Machine-learning estimates, not calculations

surrogate HSE06 predicts that Mg substituting for Si immediately neighbouring a single Ni interstitial in 4H-SiC has a binding energy at E_F = the conduction band's bottom of 0.46 eV.